La2O2Se (space group P-3m1, #164) | ML-r2SCAN meta-GGA (remark: without LO-TO splitting) | highest optical phonon frequency at Γ: 390 cm-1
CoNiSrF6 (space group P42nm, #102) | ML-r²SCAN+U (remark: without LO-TO splitting) | highest optical phonon frequency at Γ: 499 cm-1
Bi3AgS5 (space group C2/m, #12) | ML-r²SCAN+rVV10 (remark: without LO-TO splitting) | highest optical phonon frequency at Γ: 301 cm-1
YLiSiO4 (space group P21/c, #14) | ML-r2SCAN meta-GGA (remark: without LO-TO splitting) | highest optical phonon frequency at Γ: 1011 cm-1
SnMgAg2Te3Se (space group Cm, #8) | ML-r²SCAN+rVV10 (remark: without LO-TO splitting) | highest optical phonon frequency at Γ: 265 cm-1
BaCrSi2Te8 (space group C2/m, #12) | ML-r²SCAN+U (remark: without LO-TO splitting) | highest optical phonon frequency at Γ: 392 cm-1
InBiF6 (space group R-3, #148) | ML-r²SCAN+rVV10 (remark: without LO-TO splitting) | highest optical phonon frequency at Γ: 555 cm-1
Au2Si2O7 (space group Fd-3m, #227) | ML-HSE06 hybrid DFT (remark: without LO-TO splitting) | highest optical phonon frequency at Γ: 885 cm-1
NbLaCa2O6 (space group Pc, #7) | ML-r2SCAN meta-GGA (remark: without LO-TO splitting) | highest optical phonon frequency at Γ: 744 cm-1
Y2SiO5 (space group Pnma) | ML-HSE06 hybrid DFT (remark: without LO-TO splitting) | highest optical phonon frequency at Γ: 994 cm-1
Al2Ge2O7 (space group P21212, #18) | ML-r2SCAN meta-GGA (remark: without LO-TO splitting) | highest optical phonon frequency at Γ: 986 cm-1
Pb3SrRb6S9O2 (space group P-3m1, #164) | ML-r2SCAN meta-GGA (remark: without LO-TO splitting) | highest optical phonon frequency at Γ: 743 cm-1
Rb2Ge4O9 (space group P63/m, #176) | ML-r2SCAN meta-GGA (remark: without LO-TO splitting) | highest optical phonon frequency at Γ: 959 cm-1
In2P2Si7 (space group Fd-3m, #227) | ML-HSE06 hybrid DFT (remark: without LO-TO splitting) | highest optical phonon frequency at Γ: 500 cm-1
Pd2LaSi2 (space group I4/mmm, #139) | ML-r2SCAN meta-GGA (remark: without LO-TO splitting) | highest optical phonon frequency at Γ: 358 cm-1
HfCuNaSeS2 (space group Cmcm, #63) | ML-r²SCAN+rVV10 (remark: without LO-TO splitting) | highest optical phonon frequency at Γ: 311 cm-1
Ga4TlLi3Sb2Te6 (space group P21, #4) | ML-r2SCAN meta-GGA (remark: without LO-TO splitting) | highest optical phonon frequency at Γ: 340 cm-1
Sr7HfN6 (space group C2) | ML-r2SCAN meta-GGA (remark: without LO-TO splitting) | highest optical phonon frequency at Γ: 634 cm-1
NaSb4F13 (space group I-4, #82) | ML-r2SCAN meta-GGA (remark: without LO-TO splitting) | highest optical phonon frequency at Γ: 573 cm-1
V4Ge2OF17 (space group Pm) | ML-PBEsol+U (remark: without LO-TO splitting) | highest optical phonon frequency at Γ: 764 cm-1
Li2MgSm2C5 (space group P3m1, #156) | ML-HSEsol (remark: without LO-TO splitting) | highest optical phonon frequency at Γ: 1784 cm-1
MnV(AsO4)2F2 (space group P-1) | ML-r²SCAN+U (remark: without LO-TO splitting) | highest optical phonon frequency at Γ: 982 cm-1
C9H11N3O2S (space group P-1, #2) | ML-r²SCANh (remark: without LO-TO splitting) | highest optical phonon frequency at Γ: 3262 cm-1
SrTi6In3Sb3P6Pd10 (space group P3) | ML-r2SCAN meta-GGA (remark: without LO-TO splitting) | highest optical phonon frequency at Γ: 374 cm-1
TiTl4SiNi2O12 (space group C2/m, #12) | ML-r²SCAN+U (remark: without LO-TO splitting) | highest optical phonon frequency at Γ: 747 cm-1
ZrNb2 (space group R-3m) | ML-r2SCAN meta-GGA (remark: without LO-TO splitting) | highest optical phonon frequency at Γ: 225 cm-1
GaBa3HO4 (space group Pnma, #62) | ML-r2SCAN meta-GGA (remark: without LO-TO splitting) | highest optical phonon frequency at Γ: 879 cm-1
La2Mo4C (space group Fd-3m, #227) | ML-r2SCAN meta-GGA (remark: without LO-TO splitting) | highest optical phonon frequency at Γ: 563 cm-1
Cr2Sb3As3O18 (space group R3m) | ML-r2SCAN meta-GGA (remark: without LO-TO splitting) | highest optical phonon frequency at Γ: 954 cm-1
Cd15SnTe16 (space group I-43m) | ML-r2SCAN meta-GGA (remark: without LO-TO splitting) | highest optical phonon frequency at Γ: 154 cm-1
Pb6SiO8 (space group R-3m, #166) | ML-r²SCAN+U (remark: without LO-TO splitting) | highest optical phonon frequency at Γ: 812 cm-1
Ti3GeO8 (space group P-43m) | ML-r2SCAN meta-GGA (remark: without LO-TO splitting) | highest optical phonon frequency at Γ: 803 cm-1